Please note that all values here are machine-learned estimates of the indicated method's results, not actual calculations or measurements. Some random noise has been added.

With surrogate HSE06, the incremental interstitial binding energy for an interstitial vanadium atom trapped by a complex of one vacancy and one B on adjoining lattice sites in silicon (remark: all defects neutral) is about 4.0 eV.
Within surrogate HSE06, the defect-pair binding energy (all species neutral, positive for attraction) for the nearest-neighbour configuration of the Co_Ge substitutional defect and one Sb atom in place of a host Si atom in SiGe, ordered as zinc blende (the real alloy is random) comes to about 1.8 eV.
The neutral binding energy (referenced to the two isolated neutral defects, positive if pairing is favoured) obtained with surrogate HSE06 for the nearest-neighbour configuration of Na on the Si sublattice and one In atom in place of a host Si atom in SiGe (F-43m) is 0.7 eV.
Surrogate HSE06 capture energy (drop in energy on adding one neutral interstitial to the neutral cluster) for the In3V cluster in germanium after capturing the Nb_i defect: 1.8 eV.
Surrogate HSE06 pair binding energy (neutral charge states, negative if unbound) for a pair of adjacent defects in SiGe, ordered as zinc blende (the real alloy is random) comprising Sc on the Si sublattice and the Ga_Si substitutional defect: 0.44 eV.
The neutral-interstitial binding energy for a complex of one vacancy and two Al on adjoining lattice sites in Ge (Fd-3m) after capturing an extra Cr atom between lattice sites, according to surrogate HSE06, is 2.3 eV.
